| Compound | Space group | System | Method | Remark | Result |
|---|---|---|---|---|---|
| BaSnF6(10-10) [R-3] on top of Cu2CdSiTe4(110) [I-42m], lattice match 2 | - | - | ML-r2SCAN+rVV10 with HSE06 band edges | - | VBO (BaSnF6 relative to Cu2CdSiTe4) -6.1 eV |
| LaMg2NbN4 | Pmn21, #31 | F_i, in the growth that favours it most | ML-r2SCAN with HSE06 band edges | further charges may be stable | midgap formation energy 1.9 eV |
| Sr6SeS5 | Fmm2, #42 | - | ML-r2SCAN+rVV10 | - | m_h 0.9 m₀ |
| Ca(100) [Fm-3m]/Si3N4(10-10) [P63/m] contact | - | - | ML-r2SCAN+rVV10 with HSE06 band edges | this method failed a lab check | n-type SBH 3.0 eV |
| PdZn/3C-SiC(001) metal-semiconductor junction | - | - | ML-r2SCAN | - | interfacial energy σ 1.4 J m⁻² |
| NdMg3Zn3As5 | P21/c, #14 | - | ML-r2SCAN | - | ΔH_f -0.7 eV atom⁻¹ |
| ScUGaPt | R3m | Ga and Pt on each other's sites, charge: 0 | ML-r2SCAN+rVV10 | - | close anti-site pair energy 0.2 eV |
| PbBeSiO4 | Cm, #8 | - | ML-evGW0 | - | predicted E_gap 6.0 eV |
| FeSiP6 | C2/m | - | ML-r2SCAN | - | bulk modulus B_0 130 GPa |
| Si(110) [Fd-3m] covered by Co2FeGa(111) [Fm-3m], lattice match 2 | - | - | ML-r2SCAN+rVV10 | this method failed a lab check | interfacial work of separation 4.2 J m⁻² |
| FeAl3Au | C2/c, #15 | - | ML-r2SCAN | - | ħω_p 2.7 eV |
| LiC(101) [Immm] on top of CuInSe2(110) [I-42d] | - | - | ML-r2SCAN+rVV10 with HSE06 band edges | - | VBO (LiC relative to CuInSe2) -2.7 eV |
| Mo5Si3C Nowotny phase | - | - | ML-r2SCAN | - | ΔH_f -0.3 eV atom⁻¹ |
| LiAlSi2 | Imm2, #44 | - | ML-r2SCAN | - | bulk modulus B_0 67 GPa |
| CNSOF5 | P-1 | - | ML-HSE06 | - | predicted E_gap 6.5 eV |
| PrZnAl | Pnma | - | ML-r2SCAN | - | electron-phonon resistivity at 300 K 73 μΩ cm |